Neural-network predictions for known or invented materials (not first-principles results).

[ML-r2SCAN+U] triclinic Co4Ga3InY8O24 in P-1: conduction-band effective mass = 3.9 m₀
[ML-DFT-r2SCAN] La2MgNbO6 in R-3: conduction-band effective mass = 5.1 m₀
[ML-r2SCAN+U] Hg2Nb6VCl18 in P3m1: conduction-band effective mass = 11.4 m₀
[ML-r2SCAN+rVV10] tetragonal HgLiKTe2 in I-4m2: conduction-band effective mass = 0.146 m₀
[ML-r2SCAN+rVV10] orthorhombic SnHfS3 in Cmc2_1: conduction-band effective mass = 0.84 m₀
[ML-r2SCAN+U] Cs4Cu3F10 in C2/m: conduction-band effective mass = 14.7 m₀
[ML-HSE06 with spin-orbit coupling where it matters, over all directions] Ag2CdGeTe4 in I-4: conduction-band effective mass = 0.089 m₀
[ML-r2SCAN+rVV10] monoclinic Bi3YSe6 in P2_1/m: conduction-band effective mass = 0.53 m₀
[ML-r2SCAN+U] MnZn6Mo4O13 in Fdd2: conduction-band effective mass = 0.41 m₀
[ML-DFT-r2SCAN] monoclinic HfPbSr2O6 in C2: conduction-band effective mass = 0.56 m₀
[ML-r2SCAN+rVV10] Ge3As2O6 in R-3m: conduction-band effective mass = 0.74 m₀
[ML-DFT-r2SCAN] trigonal CsAs3O8 in P3: conduction-band effective mass = 0.55 m₀
[ML-DFT-r2SCAN] monoclinic BaAs3 in C2/m: conduction-band effective mass = 0.38 m₀
[ML-DFT-r2SCAN] monoclinic As3O4F in P2_1/c: conduction-band effective mass = 1.63 m₀
[ML-DFT-r2SCAN] monoclinic In2K4Si8O21 in P2_1/c: conduction-band effective mass = 0.51 m₀
[ML-DFT-r2SCAN] rhombohedral BiNa2SbSe4 in R-3: conduction-band effective mass = 0.28 m₀
[ML-r2SCAN+rVV10] monoclinic C10F8O2 in P2_1: conduction-band effective mass = 3.9 m₀
[ML-r2SCAN+rVV10] monoclinic C4H14P6N2Pb in P2_1/c: conduction-band effective mass = 0.82 m₀
[ML-r2SCAN+U+rVV10] monoclinic Cd5MgBr12 in C2/m: conduction-band effective mass = 0.32 m₀
[ML-DFT-r2SCAN] monoclinic SnCdZnSe3 in C2: conduction-band effective mass = 0.36 m₀
[ML-DFT-r2SCAN] Zn5Ta2O10 in Cmc21: conduction-band effective mass = 0.48 m₀
[ML-DFT-r2SCAN] KInF4 in P-62m: conduction-band effective mass = 0.63 m₀
[ML-r2SCAN+rVV10] Pt2Br3F5 in P2/c: conduction-band effective mass = 2.11 m₀
[ML-r2SCAN+U+rVV10] tetragonal MnRb2Cl5 in I-4m2: conduction-band effective mass = 2.74 m₀
[ML-DFT-r2SCAN] rhombohedral TiIn4O8 in R3: conduction-band effective mass = 0.33 m₀
[ML-DFT-r2SCAN] tetragonal Ti2MgEr2La8O20 in P-4m2: conduction-band effective mass = 1.86 m₀
[ML-r2SCAN+U] tetragonal WFr3F8 in I-42m: conduction-band effective mass = 2.04 m₀
[ML-DFT-r2SCAN] orthorhombic Mg2Rb3CsCl8 in Pnma: conduction-band effective mass = 0.43 m₀
[ML-DFT-r2SCAN] hexagonal CaBF10P in P-62m: conduction-band effective mass = 0.73 m₀
[ML-r2SCAN+rVV10] Y12Ge5S28 in P1: conduction-band effective mass = 2.17 m₀
[ML-DFT-r2SCAN] trigonal Ag2BaTe2 in P-3m1: conduction-band effective mass = 0.163 m₀
[ML-DFT-r2SCAN] monoclinic SnMnAg2Se2S2 in C2: conduction-band effective mass = 0.165 m₀